# Predictions of a model fitted to DFT for materials that may not exist (not calculations)

glassy cobalt-lanthanum-iron-tantalum (44 at.% Co, 25 at.% La, 17 at.% Fe and 14 at.% Ta) by ML-DFT (r2SCAN) (remark: a learned potential made the glass) → formation energy E_f 0.09 eV per atom
cubic cesium chloride (110)/hexagonal indium nitride (112̄0) heterostructure by ML-r2SCAN+rVV10 with HSE06 band edges → valence band offset of CsCl with respect to InN -2.36 eV
FrBeI₃ (space group C2/m, #12) by ML-r2SCAN+rVV10 → electron effective mass m* 0.66 m₀
Ba₂Si₃O₈ (100) surface (space group P2₁/c, #14) by ML-DFT (r2SCAN) → IP 5.84 eV
La₂MgMnSe₅ (space group Cmc2₁, #36), at 300 K by ML-DFT (r2SCAN) → phonon thermal conductivity of the isotopically pure crystal 1.38 W/mK
B/Si-doped Al₂O₃ glass (20 cation % B and 4 cation % Si) by ML-r2SCAN+rVV10 (remark: a learned potential made the glass) → formation energy E_f -3.06 eV per atom
CdBeSe2 (space group Cm), at 300 K by ML-r2SCAN+rVV10 → phonon thermal conductivity of the isotopically pure crystal 6.9 W/mK
interface of In₀.₅₆₂₅Ga₀.₄₃₇₅P with In₀.₄₃₇₅Ga₀.₅₆₂₅As₀.₅P₀.₅ grown on GaAs(001) by ML-HSE06 + SOC (remark: this method failed a lab check) → conduction band offset of In₀.₄₃₇₅Ga₀.₅₆₂₅As₀.₅P₀.₅ with respect to In₀.₅₆₂₅Ga₀.₄₃₇₅P -0.18 eV
SiGe(001) with a Ca₅Ge₃ overlayer by ML-r2SCAN with HSE06 band edges (remark: this method failed a lab check) → electron barrier height 0.61 eV
Si-P-Zn-O glass (cation ratio Si:P:Zn = 63:24:13) by ML-r2SCAN+rVV10 (remark: a learned potential made the glass) → formation energy E_f -2.67 eV per atom
NaAg₃TiS₄ (space group P4̄3m, #215) by ML-DFT (r2SCAN) → bulk modulus 36.7 GPa
interface of In₀.₃₁₂₅Ga₀.₆₈₇₅As with In₀.₁₂₅Al₀.₈₇₅P grown on GaAs(001) by ML-HSE06 + SOC (remark: this method failed a lab check) → valence band offset of In₀.₃₁₂₅Ga₀.₆₈₇₅As with respect to In₀.₁₂₅Al₀.₈₇₅P 0.98 eV
Sr₄MgRe₂O₁₂ (space group R3̄m, #166) by ML-hybrid DFT (HSE06) → electronic dielectric constant 4.26
LiV₃O₈ (space group C2/c, #15) by ML-DD-RSH-CAM with spin-orbit coupling → predicted band gap Eg 4.34 eV
CsCr₃O₈ (space group P2₁/c, #14) by ML-r2SCAN+U → ΔEf -1.92 eV per atom
I₂O₂Te (space group I4/mmm, #139) by ML-DFT (r2SCAN) → electronic dielectric constant 9.7
a-HfO₂ covered by crystalline MoScN₂, interfacial oxygen 4.5 nm⁻² by ML-DFT (r2SCAN) (remark: a learned potential made the glass) → unrelaxed interfacial separation energy per unit area 4.42 J/m²
orthorhombic BiTaO₄, Cr(Ta) defect by ML-hybrid DFT (HSE06) (remark: further charges may be stable) → (+/0) defect level above the top of the valence band 1.07 eV
ZrNbC2 (space group R-3m) by ML-r2SCAN, from the Fermi surface → average plasma frequency ωp 5.84 eV
KScMo₂O₈ (112̄0) surface (space group P3̄1m, #162), from the bulk band edges by ML-hybrid DFT (HSE06) → IP 9.32 eV
CaLaBiSe₄ (space group P2/m, #10) by ML-r2SCAN, quasi-harmonic to first order → direction-averaged linear expansion coefficient αL(300 K) computed with the r2SCAN functional 12.4 ppm/°C
KTlCeBr₆ (space group P3̄1c, #163) by ML-r2SCAN+rVV10 → hole effective mass 3.3 m₀
K₂Pd₃TiSe₆ (space group R3̄m, #166) by ML-GW (G₀W₀@r2SCAN) → predicted band gap Eg 1.38 eV
BaIr₂In₉ (202̄1) surface (space group P6/mmm, #191) by ML-DFT (r2SCAN) → γ_surf 0.79 J/m²